Predictions of a model fitted to DFT for real and hypothetical materials (not first-principles results).

Task: estimate the ML-HSE06 result for Na<sub>2</sub>AsCrO<sub>4</sub>F<sub>3</sub> (P-1, No. 2).
Answer: electronic dielectric constant 2.66